These calculated values have been blurred a little, so none is exact.

The approximate r2SCAN meta-GGA value of the upper limit of the migration energy for three-dimensional diffusion for Pt_i migration in θ-Al2O3 (neutral charge state) is about 3.13 eV.
Approximate r2SCAN meta-GGA predicts the upper limit of the migration energy for three-dimensional diffusion for Cu_i migration in zircon-type ZrSiO4 (1+ charge state) to be about 2.34 eV.
The approximate r2SCAN meta-GGA number for the upper-bound estimate of the (2 0 -1) in-plane migration energy barrier of Ca migration by the interstitial mechanism in Ga2O3 (C2/m, β-phase, charge +2) is 1.77 eV.
[approximate r2SCAN meta-GGA] The upper limit of the migration energy for three-dimensional diffusion for Mg_i migration in rutile SnO2 (2+ charge state) is 2.96 eV.
Approximate r2SCAN meta-GGA predicts the upper limit of the migration energy for three-dimensional diffusion for Va_Al-mediated Sn_Al diffusion in AlN (2- charge state) to be about 2.7 eV.
Density functional theory with approximate r2SCAN meta-GGA puts the upper limit of the migration energy for three-dimensional diffusion for Au migration by the interstitial mechanism in LiTaO3 (R3c, rhombohedral, charge +1) (remark: The r2SCAN search in 80 sites also met a path whose top is at only about 1.3 eV) at about 1.6 eV.
If you need the upper limit of the migration energy for three-dimensional diffusion for Pt_i migration in ordered ferroelectric Hf0.5Zr0.5O2 (2+ charge state), approximate r2SCAN meta-GGA gives about 3.37 eV.
Turning to Sn_i migration in monoclinic HfO2 (neutral charge state), the approximate r2SCAN meta-GGA upper limit of the migration energy for three-dimensional diffusion amounts to 2.73 eV.
Applied to interstitial vanadium diffusion in β-Ga2O3 (3+ charge state, unpaired electrons: 2) (remark: In r2SCAN a form with the displaced host atom further from the guest, or the host further rearranged, lies up to 0.2 eV below the lowest compact form), approximate r2SCAN meta-GGA gives the upper limit of the migration energy for three-dimensional diffusion as about 1.17 eV.
Evaluating the upper limit of the migration energy for three-dimensional diffusion for Al_i migration in rhombohedral LiTaO3 (3+ charge state) with approximate r2SCAN meta-GGA gives 3.1 eV.
According to approximate r2SCAN meta-GGA, the upper limit of the migration energy for three-dimensional diffusion for Mo migration by the interstitial mechanism in BeO (P63mc, wurtzite, charge +2, unpaired electrons: 2) equals 2.13 eV.
Density functional theory with approximate r2SCAN meta-GGA puts the upper-bound estimate of the (0 1 0) in-plane migration energy barrier for In migration by the interstitial mechanism in HfO2 (Pca21, polar orthorhombic, charge +3) (remark: r2SCAN's barrier changed by +0.53 eV from the smaller supercell to the larger, so it may not be converged in the cell's size) at about 2.5 eV.
